Surrogate-model predictions

[estimated HSE06] diamond, P on C's site next to Te on C's site (remark: shallow levels aren't counted): 0/-1 charge-state transition energy above the VBM = 4.36 eV
[ML-estimated HSE06] monoclinic ZrO2 (space group P21/c), substitutional As on the O sublattice next to Ta on the Zr site (remark: shallow levels aren't counted): transition level above valence band (+8/+6) = 0.74 eV
[ML-HSE06] m-HfO2, complex of Al on the Hf site and As replacing a Hf atom (remark: shallow levels aren't counted): +1/0 charge-state transition energy above the VBM = 0.74 eV
[ML-predicted HSE06] wurtzite BeO, 1NN complex of a single O vacancy with the Li_i defect (remark: shallow levels aren't counted): transition level above valence band (-1/-3) = 8.1 eV
[ML-estimated HSE06] cubic Y2O3, one Te atom in place of a host O atom adjacent to Cl at a site normally held by O (remark: shallow levels aren't counted): +3/+1 charge-state transition energy above the VBM = 1.52 eV
[estimated HSE06] wurtzite AlN (space group P63mc), As on the Al site next to a Ti_Al substitution (remark: shallow levels aren't counted): position of the 0/-1 level above the VBM = 4.72 eV
[ML-estimated HSE06] bixbyite In2O3, interstitial O directly beside Sc on the In sublattice (remark: shallow levels aren't counted): +1/0 thermodynamic level (from VBM) = 1.01 eV
[ML-HSE06] rhombohedral LaAlO3, N on O's site next to interstitial K (remark: shallow levels aren't counted): transition level above valence band (+5/+4) = 0.43 eV
[estimated HSE06] hexagonal La2O3 (space group P-3m1), nearest-neighbour pair of a single O vacancy and the Zn_La substitutional defect (remark: shallow levels aren't counted): ε(-3/-4) − E_V = 5.13 eV
[ML-HSE06] monoclinic Ga2O3, nearest-neighbour pair of Mn at a site normally held by Ga and the Mo-on-Ga substitution (remark: shallow levels aren't counted): +3/+2 charge-state transition energy above the VBM = 1.28 eV
[ML-predicted HSE06] Hf0.5Zr0.5O2 in hafnia's polar orthorhombic form, with Hf and Zr in alternate (001) planes, nearest-neighbor pair of a Ta_Hf substitution and a Fe_Hf substitution (remark: shallow levels aren't counted): thermodynamic charge transition level (+1/0) from the valence band = 0.94 eV
[ML-predicted HSE06] α-quartz SiO2, As_O-H_i complex (remark: shallow levels aren't counted): ε(+2/+1) − E_V = 1.27 eV